Estimated by a model fitted to DFT

1. cubic Ir(111)/L12 NbRh3(111): ML-estimated r²SCAN+rVV10 work of separation W_sep 5.82 J/m²
2. orthorhombic ThS2(001)/monoclinic ZrO2(110): ML-estimated r²SCAN+rVV10 work of separation W_sep 1.25 J/m²
3. C49 ZrSi2(001)/cubic PdCu3(100): ML-estimated r²SCAN+rVV10 work of separation W_sep 3.3 J/m²
4. CsCl-type TbZn(100)/tetragonal Cr5B3(001): ML-estimated r²SCAN+rVV10 work of separation W_sep 4.31 J/m²
5. tetragonal Sr3Ti2O7(001)/spinel MgIn2S4(100): ML-estimated r²SCAN+rVV10 work of separation W_sep 0.54 J/m²
6. hexagonal Hf(10-10)/rock-salt HgPo(100): ML-estimated r²SCAN+rVV10 work of separation W_sep 2.83 J/m²
7. fcc Al(100)/orthorhombic LaInO3(100): ML-estimated r²SCAN+rVV10 (remark: this method failed a lab check: work of separation) work of separation W_sep 1.9 J/m²
8. cubic TaN(100)/hexagonal Mg(10-11): ML-estimated r²SCAN+rVV10 work of separation W_sep 1.89 J/m²